{"formula": "Ia-3 AgSbF6(110) on Fd-3m Si(110), fit 2", "xc": "ML-r2SCAN+rVV10 with HSE06 band edges", "valence band lineup (AgSbF6 measured from Si) [eV]": -2.2}
{"formula": "hexagonal ZnS(0001)B [4H polytype] on top of GaAs(110)", "xc": "ML-r2SCAN+rVV10 with HSE06 band edges", "valence band lineup (ZnS measured from GaAs) [eV]": -1.5}